Machine-learning estimates, not calculations

formula  symmetry  system  functional  migration barrier [eV]
monoclinic HfO₂  -  Nᵢ migration, charge state +3  ML-predicted HSE06 hybrid DFT  1.96
3C-SiC  -  interstitial vanadium diffusion, charge state +2  ML-predicted HSE06 hybrid DFT  2.51
bixbyite In₂O₃  -  diffusion of O-site P via O vacancies, charge state +1  estimated r2SCAN meta-GGA  2.26
BeO  P63mc  Sb migration by the vacancy mechanism, wurtzite, on Be's site, paired with a vacancy of Be, charge +1  estimated r2SCAN meta-GGA  2.7
zinc-blende CdTe  -  interstitial vanadium diffusion, charge state +1  ML-HSE06 hybrid DFT  0.81
corundum Al₂O₃  -  diffusion of O-site P via O vacancies, charge state 0  estimated r2SCAN meta-GGA  3.7
rutile GeO₂  -  diffusion of Ge-site W via Ge vacancies, charge state -2  ML-estimated HSE06 hybrid DFT  3.62
tetragonal ZrO₂  -  Asᵢ migration, charge state +3  ML-r2SCAN meta-GGA  2.07